Compound, Symmetry, Theory, Refractive index at 589 nm (across c)
Sm(HSiO2)3, "R3m, No. 160", ML-r2SCAN shifted to the HSE06 gap, 1.7
RbNaO, "R3m, No. 160", ML-r2SCAN+rVV10 shifted to the HSE06 gap, 1.8
Li2PuI6, "P-31m, No. 162", ML-r2SCAN+rVV10 shifted to the HSE06 gap, 2.3
Sr5Ca4Bi4Sb4Se2, P-3m1, ML-r2SCAN+rVV10 shifted to the HSE06 gap, 4.4
ZrTaO4, "I41/a, No. 88", ML-r2SCAN+U shifted to the HSE06 gap, 2.5
SrHBr, "P4/nmm, No. 129", ML-r2SCAN+rVV10 shifted to the HSE06 gap, 2.0
Ba2GaRuO6, "R-3m, No. 166", ML-r2SCAN+U shifted to the HSE06 gap, 2.4
Li2SrPbBr6, "R3, No. 146", ML-r2SCAN shifted to the HSE06 gap + spin-orbit coupling, 2.0
Fr2SrZn10Se10S2, "I4/mmm, No. 139", ML-r2SCAN shifted to the HSE06 gap, 2.5
LiBiNiF6, P-31c, ML-r2SCAN shifted to the HSE06 gap, 1.7
BaU2Br6, "R3, No. 146", ML-r2SCAN+rVV10 shifted to the HSE06 gap, 2.1
BrO2F, "P3m1, No. 156", ML-r2SCAN shifted to the HSE06 gap + spin-orbit coupling, 2.0
BiCoSeO6, P-31c, ML-r2SCAN+U shifted to the HSE06 gap, 2.4
LaZnAsO, "R-3m, No. 166", ML-r2SCAN shifted to the HSE06 gap, 3.3
Cu2Mn2O5Br2, "P-4, No. 81", ML-r2SCAN shifted to the HSE06 gap, 2.9
BaAc2PtO5, P4/mbm, ML-r2SCAN shifted to the HSE06 gap + spin-orbit coupling, 2.3
K2HfCl5F, "I4mm, No. 107", ML-r2SCAN+rVV10 shifted to the HSE06 gap, 1.7
YCrSO6, "P-31c, No. 163", ML-r2SCAN+U shifted to the HSE06 gap, 2.0
Rb3YSe4S2, "I-42d, No. 122", ML-r2SCAN shifted to the HSE06 gap, 2.3
CuTi(PO4)2, "R3, No. 146", ML-r2SCAN+U shifted to the HSE06 gap, 1.8
La2O2Se, "P-3m1, No. 164", ML-r2SCAN shifted to the HSE06 gap, 2.3
Mn2HfF8, I-4, ML-r2SCAN+U shifted to the HSE06 gap, 1.6
Zn2MnS4, "P4322, No. 95", ML-r2SCAN+U shifted to the HSE06 gap, 3.5
AgHgUCl6, P312, ML-r2SCAN+rVV10 shifted to the HSE06 gap, 1.9
Pr3NbO4F6, P63/m, ML-r2SCAN shifted to the HSE06 gap, 1.8
Ba7Tl4V4CdO24, "R3, No. 146", ML-r2SCAN shifted to the HSE06 gap, 2.3
(SH3OH)3SiO4, "R3c, No. 161", ML-r2SCAN+rVV10 shifted to the HSE06 gap, 1.6
Lu9Ta2Nb4N15O6, "P3, No. 143", ML-r2SCAN shifted to the HSE06 gap, 2.9
Ga2TeSe4, "I4/m, No. 87", ML-r2SCAN+rVV10 shifted to the HSE06 gap, 3.7
RbPaBr6, "R-3m, No. 166", ML-r2SCAN+rVV10 shifted to the HSE06 gap, 1.9
CsLi2VCl6, "R3m, No. 160", ML-r2SCAN+U+rVV10 shifted to the HSE06 gap, 1.7
Ca4NiRe2O12, "R-3m, No. 166", ML-r2SCAN+U shifted to the HSE06 gap, 2.5